Estimated by a model fitted to DFT

| compound | space group | system | functional | result |
|---|---|---|---|---|
| MgO | - | interstitially diffusing Co [+3], rock-salt | surrogate r2SCAN | migration barrier 1.26 eV |
| diamond cubic Si | Fd-3m | Ta on Si's site next to interstitial Li | estimated HSE06 | binding energy (positive if they attract) (Ta_Si(0) + Li_i(+1) → Ta_Si–Li_i(+1)) 0.2 eV |